# Output of a DFT surrogate for known or invented materials

- Ge6H6N9Na3O3 (No. 190): ML-r2SCAN+rVV10 bulk modulus K 59 GPa
- AsSb (P3m1): ML-r2SCAN+D4 bulk modulus K 31.7 GPa
- KNaMg2H2F4 (Immm): ML-r2SCAN+rVV10 bulk modulus K 63 GPa
- Pt2Sb3Au (No. 123): ML-r²SCAN bulk modulus K 117 GPa